Estimates for ideal, clean interfaces

When a film of TiGa3 (101) (I4/mmm) on MoO2 (101) (P4_2/mnm) is calculated with ML-r2SCAN+rVV10, the work of separation W_sep is 2.8 J m⁻². We ran ML-r2SCAN+rVV10 on a film of Ca3PN (100) (Pm-3m) on RbH (100) (Fm-3m) and found that its work of separation W_sep is 0.5 J m⁻². When P63/mcm Nb5N6(0001) on R-3m HgIn(11-20) is calculated with ML-r2SCAN+rVV10, the work of separation W_sep is 1.9 J m⁻². We ran ML-r2SCAN+rVV10 on a film of Ag (001) on TiSi-terminated Ti5Si3 (10−11) (remark: this method has passed no lab check, and failed one on pairs that react) and found that its work of separation W_sep is 2.3 J m⁻². We ran ML-r2SCAN+rVV10 on a film of Zr2Si (211) (I4/mcm) on Tm (10-10) (P6_3/mmc) and found that its work of separation W_sep is 2.8 J m⁻². We ran ML-r2SCAN+rVV10 on a film of Ag (100) (Fm-3m) on Ti3InN (110) (Pm-3m) and found that its work of separation W_sep is 3 J m⁻². When a film of CuPd (110) on RuO2 (110) is calculated with ML-r2SCAN+rVV10 (remark: this method has passed no lab check, and failed one on pairs that react), the work of separation W_sep is 1.8 J m⁻². When Pm-3m FeNi3(110) on I4/mmm NbPd3(101) is calculated with ML-r2SCAN+rVV10, the work of separation W_sep is 5.3 J m⁻². We ran ML-r2SCAN+rVV10 on Fm-3m Pt(111) on C2/m Pt3Si(11-1) and found that its work of separation W_sep is 3.9 J m⁻². We ran ML-r2SCAN+rVV10 on a film of YPt2 (100) (Fd-3m) on Ag2ZnSnS4 (001) (I-42m) (remark: this method failed a lab check: work of separation) and found that its work of separation W_sep is 2.2 J m⁻². We ran ML-r2SCAN+rVV10 on Fm-3m Al(111) on P63/mmc V2AlC(0001) and found that its work of separation W_sep is 4.8 J m⁻². When a film of PdCoO2 (0001) (R-3m) on AuZn (100) (Pm-3m) is calculated with ML-r2SCAN+rVV10, the work of separation W_sep is 4 J m⁻². When a film of Ir3Si (001) (I4/mcm) on Sr4As2O (001) (I4/mmm) is calculated with ML-r2SCAN+rVV10 (remark: this method failed a lab check: work of separation), the work of separation W_sep is 2 J m⁻². When a film of LiPd (0001) (P-6m2) on Au (100) (Fm-3m) is calculated with ML-r2SCAN+rVV10, the work of separation W_sep is 2.8 J m⁻². We ran ML-r2SCAN+rVV10 on a film of ThN (100) (Fm-3m) on ZrSi2 (010) (Cmcm) and found that its work of separation W_sep is 3.8 J m⁻². We ran ML-r2SCAN+rVV10 on a film of PtGe2 (101) (Pnnm) on TbAs (100) (Fm-3m) and found that its work of separation W_sep is 1.3 J m⁻². We ran ML-r2SCAN+rVV10 on a film of Sr (10-10) (P6_3/mmc) on DyH2 (111) (Fm-3m) and found that its work of separation W_sep is 0.8 J m⁻². When a film of Ti2InN (0001) (P6_3/mmc) on Pt2Si (101) (I4/mmm) is calculated with ML-r2SCAN+rVV10, the work of separation W_sep is 4.5 J m⁻². When a film of MgF2 (100) (P4_2/mnm) on RbPrSe2 (0001) (R-3m) is calculated with ML-r2SCAN+rVV10, the work of separation W_sep is 0.2 J m⁻². When a film of Pr2O2S (0001) (P-3m1) on HfO2 (110) (Fm-3m) is calculated with ML-r2SCAN+rVV10, the work of separation W_sep is 1.9 J m⁻². When Cccm SrGa2Te4(010) on Fm-3m K2PdCl6(111) is calculated with ML-r2SCAN+rVV10, the work of separation W_sep is 0.5 J m⁻². When a film of NiAl (110) (Pm-3m) on IrF3 (10-14) (R-3c) is calculated with ML-r2SCAN+rVV10 (remark: this method failed a lab check: work of separation), the work of separation W_sep is 3.1 J m⁻². We ran ML-r2SCAN+rVV10 on a film of LaInO3 (001) (Pnma) on Cu2ZnSiTe4 (110) (I-42m) and found that its work of separation W_sep is 0.9 J m⁻². When a film of CuAu (101) on quartz-structured GeO2 (0001) is calculated with ML-r2SCAN+rVV10 (remark: this method failed a lab check: a work of adhesion's change between two substrates), the work of separation W_sep is 0.5 J m⁻².